These calculated values have been blurred a little, so none is exact

When diffusing La interstitials, q = +3 in HfO2 (polar orthorhombic) is calculated with approximate r2SCAN (remark: In r2SCAN a form with the displaced host atom further from the guest, or the host further rearranged, lies up to 0.3 eV below the lowest compact form; The r2SCAN search in 96 sites also met a path whose top is at only about 2.9 eV), the migration energy (along [0 0 1]) is 2.96 eV.